Estimates only: a machine-learned model predicted what each named method would give, and no value below is a calculation or measurement. Some random noise has been added.

Surrogate r2SCAN | a film of V(110) on Zr-ended 211 MAX-type Zr2SnC(0001) with Mn at 0.31 monolayer coverage at the interface (remark: not checked against measurements) | work of separation (relaxed, with the impurity staying on whichever surface gives the lower energy) | about 3.6 J/m2
The predicted relaxed work of adhesion for the Ag(111)/pseudobrookite-type Ta3N5(110) stack with 6.2 atoms/nm² of Cr between the layers (remark: this method failed its lab check), using surrogate r2SCAN+rVV10, is 1.73 J/m2.
Here the relaxed separation work (lower of the values for leaving the impurity on the film or on the substrate) for the Au(111)/WO3(001) (monoclinic tungsten trioxide structure) stack with 1.8 F atoms per square nanometre between the layers (remark: this method failed a lab check: a work of adhesion's change between two substrates) is given by surrogate r2SCAN+rVV10 as about 0.68 J/m2.
For the Be_Si substitutional defect where TaAl3 (relaxed from COD 4312726) meets Si(001) (remark: an idealized interface), we find the surrogate r2SCAN segregation energy (best interface site versus semiconductor bulk, negative values favour pile-up) to be -1.4 eV.
The neutral binding energy (referenced to the two isolated neutral defects, positive if pairing is favoured) obtained with surrogate HSE06 for the Al_i defect and Re occupying one Zr site in adjacent positions in the ZrSiO4 lattice is 4.8 eV.
What does surrogate HSE06 give for the defect-pair binding energy of Ga on a host lattice site paired with the Co_i defect at nearest-neighbour distance in silicon (remark: all defects neutral)? 1.1 eV.
Evaluating the relaxed work of separation for the Ni(111)/baddeleyite-type HfO2(001) interface after the addition of O at an areal density of 11.4 nm^-2 (remark: not checked against measurements) with surrogate r2SCAN gives 0.30 J/m².
